# Properties predicted by machine learning for known or invented materials (not simulated directly)

With ML-r²SCAN+rVV10, we obtain for single-layer SnSe₂ in contact with Nb(110) an unrelaxed W_sep of 6.9 J/m2.

With ML-r²SCAN+rVV10, we obtain for monolayer ZrS2 on NbC(100) an unrelaxed W_sep of 1.1 J/m2.